Task: estimate the ML-r2SCAN result for Ca$_8$AlSn$_7$Sb$_2$As$_{14}$ [No. 82].
Answer: formation enthalpy -0.7 eV atom⁻¹

Q: What does ML-r2SCAN give for Mg$_4$CoRhN$_2$O$_{12}$ [No. 11]?
A: The shear modulus G is 68 GPa.

Task: estimate the ML-r2SCAN result for amorphous Si-La-Al-B-O (cation ratio Si:La:Al:B = 58:20:14:8) (remark: a learned potential made the glass).
Answer: ε(0) 8

Task: estimate the ML-r2SCAN result for Li3Hf2N2 [Pmma].
Answer: estimated energy gap 0.0 eV

Task: estimate the ML-r2SCAN with HSE06 band edges result for Zr2Si on InGaP2(110) (remark: this method failed a lab check).
Answer: barrier height Φ$_{Bn}$ 0.8 eV

Q: What does ML-r2SCAN+rVV10 give for zinc gallate (100) [Fd-3m] on a silicon(100) [Fd-3m] substrate, lattice match 2 (remark: this method failed a lab check)?
A: The work of interfacial separation is 2.7 J/m^2.

Task: estimate the ML model of a dielectric-dependent hybrid+SOC result for a potassium tantalate/calcium zirconate heterostructure, (001) orientation, at the in-plane lattice constant of LSAT (remark: this method failed a lab check).
Answer: ΔE$_v$ (KTaO$_3$ relative to CaZrO$_3$) 0.1 eV

Q: What does ML-r2SCAN give for La4Mg2Cu3Si12Pt9 [P-4m2]?
A: The plasma frequency ω$_p$ is 4.2 eV.

Task: estimate the ML-HSE06 result for HfInGe [No. 156].
Answer: estimated energy gap 0.0 eV

Task: estimate the ML-r2SCAN+U result for NaSCN·2H$_2$O [No. 2] (remark: without LO-TO splitting).
Answer: maximum zone-center phonon frequency (no LO-TO splitting) 3775 cm⁻¹

Task: estimate the ML-r2SCAN result for ZnCdO$_2$ (01-12) [No. 166] (from the bulk band edges).
Answer: ionisation energy 5.8 eV

Q: What does ML-r2SCAN give for Mn$_4$Ni$_7$Ge$_6$ [No. 229]?
A: The estimated energy gap is 0.0 eV.

Q: What does ML-r2SCAN+rVV10 give for 1L platinum disulfide supported on cobalt disilicide (111)?
A: The unrelaxed work of separation W$_{sep}$ is 0.6 J/m^2.

Task: estimate the ML model of the study of a defect (r2SCAN, against HSE06's band edges) result for fluorine replacing oxygen (F$_{O}$) in BaV$_6$O$_{16}$ [No. 38] (remark: further charges may be stable).
Answer: defect formation energy (DFE) with E$_F$ at the center of the band gap, under defect-favoring growth conditions -0.7 eV

Task: estimate the ML-r2SCAN with HSE06 band edges result for Zr$_2$Ga on a SiGe(001) substrate (remark: this method failed a lab check).
Answer: barrier height Φ$_{Bn}$ 0.5 eV

Task: estimate the ML-HSE06 result for MgWO$_4$ [No. 12].
Answer: static relative permittivity 7

Q: What does ML-r2SCAN+rVV10 give for TiAl(101) on Li3PO4(110) (lithiophosphate structure) (remark: this method failed a lab check)?
A: The work of separation (WoS) is 0.6 J/m^2.

Task: estimate the ML-r2SCAN result for SmIn3S6 [P21/m].
Answer: hole effective mass m$_h$* 1.5 mₑ

Q: What does ML-r2SCAN give for Mg$_2$In$_3$N$_2$ [No. 10]?
A: The formation enthalpy is -0.4 eV atom⁻¹.

Q: What does ML-HSE06 give for Ca$_2$Zr$_5$SnPb$_2$O$_{16}$ [No. 26]?
A: The electronic dielectric constant is 4.5.

Q: What does ML-r2SCAN+rVV10 give for monolayer PbI2 on PdTe2?
A: The unrelaxed work of separation W$_{sep}$ is 0.2 J/m^2.

Q: What does an ML model of a dielectric-dependent hybrid+SOC give for a β-Ga$_{0.75}$Al$_{1.25}$O$_3$/β-Ga$_{1.25}$Al$_{0.75}$O$_3$ heterostructure, (010) orientation, at the in-plane lattice constant of β-Al$_{0.5}$Ga$_{1.5}$O$_3$ (remark: this method failed a lab check)?
A: The ΔE$_v$ (β-Al$_{1.25}$Ga$_{0.75}$O$_3$ relative to β-Al$_{0.75}$Ga$_{1.25}$O$_3$) is -0.1 eV.

Q: What does ML-r2SCAN give for La$_3$NbV$_2$O$_{12}$ [No. 19] (at a temperature of 300 K)?
A: The lattice contribution to thermal conductivity in the isotopically pure limit is 1.6 W m-1 K-1.

Q: What does ML-r2SCAN give for Ra$_2$Mg(BO$_3$)$_2$ [No. 166]?
A: The estimated energy gap is 5.1 eV.